| compound | space group | functional | remark | result |
|---|---|---|---|---|
| melt-quenched amorphous Si$_{11}$Ta$_{12}$Ti$_{48}$Zr$_{29}$ | - | ML-r2SCAN | a learned potential made the glass | density 6.58 g/cm^3 |
| NaNbO3/CaSnO3 on NaNbO3(001) | - | an ML model of a dielectric-dependent hybrid+SOC | this method failed a lab check | conduction band step from NaNbO$_3$ to CaSnO$_3$ 1.15 eV |
| Tb$_{2}$Sc$_{6}$Cu$_{2}$SiO$_{16}$ | P2$_{1}$/m | ML-r2SCAN | 4f levels left out | estimated band gap 1.45 eV |
| O$_6$Sc$_3$W | R3 | ML-r2SCAN | - | K$_0$ 195 GPa |
| glassy As$_{32}$Ge$_{18}$S$_{41}$Se$_9$ | - | ML-r2SCAN+D3 | a learned potential made the glass | E$_{form}$ -0.11 eV atom⁻¹ |
| amorphous Pb35Te31Bi17Zr17 oxide | - | ML-r2SCAN | a learned potential made the glass | ε$_s$ 20.4 |
| AsF4 | P21/c | ML-HSE06 | - | clamped-ion dielectric permittivity ε(∞) 2.15 |
| PbZr$_{0.75}$Sn$_{0.25}$O$_3$/CaSnO$_3$ interface grown on GdScO$_3$(001) | - | an ML model of a dielectric-dependent hybrid+SOC | this method failed a lab check | conduction band step from PbZr$_{0.75}$Sn$_{0.25}$O$_3$ to CaSnO$_3$ 0.26 eV |
| amorphous Se69Y31 oxynitride with 27% N | - | an ML model of a learned potential | - | density 4.36 g/cm^3 |
| O$_5$Sr$_2$W | Cmcm | ML-r2SCAN and HSE06 | - | static k value 13.4 |
| ScPt$_3$(110) deposited on InGaAs$_2$(100) [zincblende (110)] | - | ML-r2SCAN+rVV10 with HSE06 band edges | this method failed a lab check | Schottky barrier to the conduction band 0.09 eV |
| ZrPd7Sb2 | I4/mmm | ML-r2SCAN | - | K$_0$ 145 GPa |